# Estimates from a network trained on simulations for materials that may not exist

We ran ML-r²SCAN on AuBa on amorphous Al2O3 with 7 O/nm² between them (remark: a learned potential made the glass) and found that its unrelaxed W_sep is 2.36 J/m². We ran ML-r²SCAN on crystalline Au3Ti in contact with amorphous HfSiO4 (remark: a learned potential made the glass) and found that its unrelaxed W_sep is 1.35 J/m².